Surrogate-model predictions

estimated DFT-HSE06 run on zinc-blende GaAs in F-43m, W on Ga's site next to Zn on Ga's site (remark: shallow levels aren't counted) finished: transition level below conduction band (+2/+1) = 0.93 eV
estimated DFT-HSE06 run on orthorhombic HfO2 in Pca2_1, defect pair of I incorporated on the O sublattice and Lu incorporated on the Hf sublattice (remark: shallow levels aren't counted) finished: transition level below conduction band (0/-2) = 0.88 eV
ML-DFT-HSE06 run on AlN, defect pair of Fe incorporated on the Al sublattice and Hf incorporated on the Al sublattice (remark: shallow levels aren't counted) finished: transition level below conduction band (-1/-2) = 0.03 eV
surrogate DFT-HSE06 run on HfSiO4 in I41/amd, Na on Si's site next to interstitial H (remark: shallow levels aren't counted) finished: transition level below conduction band (+2/+1) = 6.48 eV
ML-DFT-HSE06 run on rutile GeO2, defect pair of Al incorporated on the Ge sublattice and Ba incorporated on the Ge sublattice (remark: shallow levels aren't counted) finished: transition level below conduction band (+1/0) = 3.18 eV
ML-DFT-HSE06 run on HfZrO4 in Pc, B on Zr's site next to Sc on Hf's site, an ordered alloy (remark: shallow levels aren't counted) finished: transition level below conduction band (-2/-3) = 0.14 eV
ML-estimated DFT-HSE06 run on zinc-blende SiGe in F-43m, Ni on Si's site next to Sb on Si's site, an ordered alloy (remark: shallow levels aren't counted) finished: transition level below conduction band (0/-1) = 0.43 eV
estimated DFT-HSE06 run on diamond (C), defect pair of a Sn substitutional and Na at an interstitial site (remark: shallow levels aren't counted) finished: transition level below conduction band (+1/-1) = 0.21 eV